## BiAgKRb (space group No. 40)
ML-r²SCAN results
mean LO phonon frequency ωLO: 12.0 meV

## ZnSiSb2 (space group I-42d)
ML-r²SCAN+rVV10 and r²SCAN results
mean LO phonon frequency ωLO: 27.4 meV